Estimates for ideal, clean interfaces

Formula & Functional & Remark & Work of separation [J/m²] \\
\hline
Fm-3m ScSe(100) on P-3m1 AgScSe2(10-12) & estimated r2SCAN+rVV10 & this method failed a lab check: work of separation & 0.9 \\
RuO2(100) with an Ag(100) overlayer & estimated r2SCAN+rVV10 & - & 1.3 \\
InN(0001)A with a BeS(111)B overlayer & estimated r2SCAN+rVV10 & - & 3.4 \\
InI(001) with a Ca2SiO4(110) overlayer & estimated r2SCAN+rVV10 & - & 0.8 \\
P4/mbm Hf3Si2(100) on Pbca HfO2(010) & estimated r2SCAN+rVV10 & this method failed a lab check: work of separation & 2.6 \\
Cr(100) with a ScTe(10-11) overlayer & estimated r2SCAN+rVV10 & - & 2 \\
Al5C3N(0001) with an YTaO4(010) overlayer & estimated r2SCAN+rVV10 & - & 0.7 \\
PbF4(001) with a Mo2N(001) overlayer & estimated r2SCAN+rVV10 & this method failed a lab check: work of separation & 5.4 \\